# Predictions of a model fitted to DFT for possibly hypothetical materials

At the ML-r²SCAN+rVV10 level, amorphous Sb77Fe23 oxide (remark: a learned potential made the glass) shows a density of 5.65 g/cm3. According to ML-r²SCAN+rVV10 with HSE06 band edges, the AgScO₂ (01-12) [R-3m]/BaO (100) [Fm-3m] interface has a band offset VBM(film) − VBM(substrate) of -0.21 eV.